Values estimated by a neural network for possibly hypothetical materials (not first-principles results).

[ML-HSE06 + SOC] In0.1875Al0.0625Ga0.75N/InxGa1−xN (x = 0.125), coherently strained to (0001)-oriented GaN (remark: this method failed a lab check): VBO (In0.1875Al0.0625Ga0.75N relative to In0.125Ga0.875N) = 0.02 eV
[ML-r2SCAN with HSE06 band edges] PtSn2 on O-terminated diamond (001) (remark: this method failed a lab check): ΦBn = 3.13 eV
[ML-HSEsol] Be2ZnHg3P12 (space group Cm): static dielectric constant = 12.9
[ML-DFT (r2SCAN)] CdLa3NaO6 (space group R-3c, no. 167), (11-23) face: valence band maximum below the vacuum level = 4.65 eV
[ML-r2SCAN+rVV10 with HSE06 band edges] L10 MnPt (110)/orthorhombic SiS2 (010) stack (remark: this method failed a lab check): ΦBn = 1.65 eV
[ML-r2SCAN, averaged at 300 K, over all directions] InSc2YTe6 (space group Pnnm, no. 58): mean hole effective mass mh* = 0.47 mₑ
[ML-DFT (r2SCAN)] Sc3Dy2GdRb6O12 (space group P-1, no. 2): conduction-band effective mass = 0.70 mₑ
[ML-DFT (r2SCAN)] Ca4ZnTe5 (space group Immm): hole eff. mass = 0.60 mₑ
[ML-hybrid DFT (HSE06)] Nb4Sc2O9 (space group P2/c, no. 13): estimated energy band gap = 1.43 eV
[ML-hybrid DFT (HSE06)] HfSiF8 (space group Cccm, no. 66): estimated energy band gap = 8.82 eV
[an ML model of a learned potential] a-(SiO2)0.506(Sc2O3)0.209(SrO)0.228(La2O3)0.057: ρ = 3.66 g/cm^3
[ML-r2SCAN with HSE06 band edges] YTe on AlGaN2 (10-10) (remark: this method failed a lab check): ΦBn = 1.47 eV
[ML-DFT (r2SCAN)] Zn4MgSr2Ge3 (space group P-4m2, no. 115): formation enthalpy = -0.41 eV/atom
[ML-r2SCAN+rVV10] trigonal Mg3Nb6O11 (01-12)/rhombohedral InF3 (10-14) (remark: this method failed a lab check): work of separation = 2.59 J/m^2
[ML-DFT (r2SCAN)] BaLa2Ga2Au2As2O5 (space group I4/mmm), (001) surface: surface energy γ = 0.77 J/m^2
[ML-DFT (r2SCAN)] YLa2Rb3O6 (space group R3, no. 146), (10-11) face: surface energy γ = 0.63 J/m^2